Surrogate-model predictions

rhombohedral Ba3As2O8(01-12) on top of α-BiTaO4(010) by estimated r2SCAN+rVV10 -> work of separation 0.79 J/m²
C15 NdMg2(100) on top of orthorhombic PbZrO3(001) by estimated r2SCAN+rVV10 (remark: this method failed a lab check: work of separation) -> work of separation 2.08 J/m²
Cmcm Sr2Ta2O7(010) on Fm-3m NiO(100) by estimated r2SCAN+rVV10 -> work of separation 1.17 J/m²
bcc Mo(111) on top of cubic TiW(111) [bcc (111)] by estimated r2SCAN+rVV10 -> work of separation 7.36 J/m²
tetragonal Ta2Ni(211) on top of CsCl-type HoHg(110) by estimated r2SCAN+rVV10 -> work of separation 3.15 J/m²
tetragonal Mo2B(001) on top of cubic GaSb(110) by estimated r2SCAN+rVV10 (remark: this method failed a lab check: work of separation) -> work of separation 2.7 J/m²
cubic Cu3NbSe4(100) on top of cubic CaS(100) by estimated r2SCAN+rVV10 -> work of separation 0.84 J/m²
cubic GeTe(111) on top of rhombohedral RbDyO2(0001) by estimated r2SCAN+rVV10 -> work of separation 0.37 J/m²
cubic Nb3Sn(110) on top of hexagonal MoTe2(0001) by estimated r2SCAN+rVV10 (remark: this method failed a lab check: work of separation) -> work of separation 1.39 J/m²
orthorhombic Ta5B6(010) on top of hexagonal K3Bi(0001) by estimated r2SCAN+rVV10 (remark: this method failed a lab check: work of separation) -> work of separation 0.91 J/m²
tetragonal Zr3Te(100) on top of tetragonal Mo2B(001) by estimated r2SCAN+rVV10 -> work of separation 3.51 J/m²
L12 HfIr3(111) on top of rhombohedral Ni3S2(01-12) by estimated r2SCAN+rVV10 -> work of separation 3.37 J/m²
tetragonal ZnF2(100) on top of cubic InSb(110) by estimated r2SCAN+rVV10 -> work of separation 0.6 J/m²
bcc Li(111) on top of rock-salt TbAs(100) by estimated r2SCAN+rVV10 -> work of separation 1.44 J/m²
tetragonal CoPt(001) on top of orthorhombic Ti6Ge5(010) by estimated r2SCAN+rVV10 -> work of separation 4.56 J/m²
fcc Au(100) on top of D03 Fe3Al(110) by estimated r2SCAN+rVV10 -> work of separation 3.61 J/m²